Surrogate-model predictions

| crystal | theory | remark | separation work [J m-2] |
|---|---|---|---|
| BaBiO₃ (111)/CsGeI₃ (112̄0) | estimated r2SCAN+rVV10 | - | 0.75 |
| bcc W (110)/KAs (001) | estimated r2SCAN+rVV10 | this method failed a lab check: work of separation | 0.66 |
| Ag (110)/PtSb (101̄0) | estimated r2SCAN+rVV10 | - | 1.71 |
| CuMnAs (100)/Co₂Al₉ (101) | estimated r2SCAN+rVV10 | - | 2.61 |
| P63/mmc NiSb(0001) on I4/m Ti4O5(101) | estimated r2SCAN+rVV10 | - | 3.55 |
| SrMg₂As₂ (0001)/AlP (111)B | estimated r2SCAN+rVV10 | - | 0.69 |
| Ir₂P (111)/HfRu (100) | estimated r2SCAN+rVV10 | - | 5.03 |
| Pnma Sb2S3(100) on Pnma YF3(010) | estimated r2SCAN+rVV10 | - | 0.29 |
| In (101)/Cu₂GeTe₃ (010) | estimated r2SCAN+rVV10 | - | 0.62 |
| W₅Si₃ (110)/Ta₅Si₃ (110) | estimated r2SCAN+rVV10 | - | 5.82 |
| P4/mbm Nb3Si2(110) on Pm-3m YbPd(110) | estimated r2SCAN+rVV10 | - | 3.36 |
| ScNi₂ (111)/V₃B₂ (100) | estimated r2SCAN+rVV10 | - | 4.94 |
| Fd-3m YIr2(110) on P-3m1 Mg3Nb6O11(11-20) | estimated r2SCAN+rVV10 | this method failed a lab check: work of separation | 2.26 |
| GaS (0001)/TbAsO₄ (100) | estimated r2SCAN+rVV10 | - | 0.35 |
| Cmcm ScSi(111) on P42/mnm TiO2(110) | estimated r2SCAN+rVV10 | this method failed a lab check: work of separation | 1.73 |
| Pd (100)/InGa₃N₄ (010) [wurtzite (11-20)] | estimated r2SCAN+rVV10 | this method failed a lab check: work of separation | 2.57 |